## Be<sub>6</sub>In<sub>2</sub>Re<sub>6</sub>N<sub>15</sub> in P-3m1
ML-r²SCAN results
C<sub>13</sub>: 82 GPa

## Ti<sub>7</sub>H<sub>6</sub>AgP<sub>5</sub> in P2<sub>1</sub>/c
ML-r2SCAN+rVV10 results
C<sub>13</sub>: 76 GPa

## Pt<sub>2</sub>IrZn in Cmcm
ML-r²SCAN results
C<sub>13</sub>: 194 GPa

## ScSi2Ag2BiSe8 in Imma
ML-r2SCAN+rVV10 results
C<sub>13</sub>: 44 GPa

## RbCr<sub>3</sub>S<sub>3</sub> in P6<sub>3</sub>/m
ML-r²SCAN results
C<sub>13</sub>: 11 GPa

## Li<sub>4</sub>MgSeO<sub>6</sub> in P-1
ML-r2SCAN+U results
C<sub>13</sub>: 40 GPa

## Ru<sub>2</sub>TiSn in P6<sub>3</sub>/mmc
ML-r²SCAN results
C<sub>13</sub>: 127 GPa

## CuHgFeGeSe4 in I-4
ML-r2SCAN+rVV10 results
C<sub>13</sub>: 50 GPa

## La<sub>4</sub>CuPt<sub>3</sub> in Pmm2
ML-r²SCAN results
C<sub>13</sub>: 63 GPa

## NbMn<sub>6</sub>Si<sub>6</sub> in P6/mmm
ML-r²SCAN results
C<sub>13</sub>: 83 GPa

## Ac<sub>2</sub>AuFe<sub>7</sub> in P4mm
ML-r²SCAN results
C<sub>13</sub>: 72 GPa

## LaFeBP in P4/nmm
ML-r²SCAN results
C<sub>13</sub>: 61 GPa

## Nb<sub>2</sub>Pb<sub>2</sub>C in P-3m1
ML-r²SCAN results
C<sub>13</sub>: 38 GPa

## Sr6Mg5Ga in Cmmm
ML-r²SCAN results
C<sub>13</sub>: 17 GPa

## V<sub>8</sub>Sn in I4/mmm
ML-r²SCAN results
C<sub>13</sub>: 113 GPa

## Mn<sub>5</sub>FeCu<sub>4</sub> in P4/mmm
ML-r²SCAN results
C<sub>13</sub>: 107 GPa

## K2YHf2GaN2 in P1
ML-r²SCAN results
C<sub>13</sub>: 12 GPa

## W<sub>2</sub>RuO in R-3m
ML-r²SCAN results
C<sub>13</sub>: 174 GPa

## Cs<sub>2</sub>Li<sub>3</sub>FeO<sub>4</sub> in P2<sub>1</sub>/c
ML-r2SCAN+U results
C<sub>13</sub>: 32 GPa

## Sc<sub>4</sub>RhPd<sub>2</sub>Zn in R-3m
ML-r²SCAN results
C<sub>13</sub>: 82 GPa

## Ba<sub>3</sub>Mg<sub>2</sub>Au<sub>4</sub> in C2/m
ML-r²SCAN results
C<sub>13</sub>: 27 GPa

## Lu<sub>3</sub>ScTc<sub>2</sub>Mo<sub>6</sub>O<sub>24</sub> in R3m
ML-r2SCAN+U results
C<sub>13</sub>: 118 GPa

## Ba<sub>2</sub>Na<sub>3</sub>Pr<sub>4</sub>Cu<sub>2</sub>AuO<sub>12</sub> in P-1
ML-r2SCAN+U results
C<sub>13</sub>: 54 GPa

## NiSc<sub>3</sub>O<sub>6</sub> in Ibca
ML-r2SCAN+U results
C<sub>13</sub>: 128 GPa

## SrPS in P2<sub>1</sub>/c
ML-r²SCAN results
C<sub>13</sub>: 29 GPa

## CoFe<sub>3</sub>O<sub>5</sub> in P2<sub>1</sub>/m
ML-r2SCAN+U results
C<sub>13</sub>: 140 GPa

## Ba<sub>2</sub>AlTaSe<sub>6</sub> in Cc
ML-r2SCAN+rVV10 results
C<sub>13</sub>: 25 GPa

## Na<sub>5</sub>Au<sub>3</sub>Ti<sub>2</sub>S<sub>8</sub> in P2<sub>1</sub>
ML-r²SCAN results
C<sub>13</sub>: 18 GPa

## La<sub>8</sub>MgAl<sub>2</sub>Ga<sub>6</sub>Ag<sub>3</sub> in Cmcm
ML-r²SCAN results
C<sub>13</sub>: 39 GPa

## Co<sub>2</sub>Pt in I4/mmm
ML-r²SCAN results
C<sub>13</sub>: 183 GPa

## Zn<sub>3</sub>SrCa<sub>2</sub>S<sub>6</sub> in C2/m
ML-r2SCAN+rVV10 results
C<sub>13</sub>: 36 GPa

## Ga<sub>3</sub>CrO<sub>6</sub> in R3
ML-r²SCAN results
C<sub>13</sub>: 150 GPa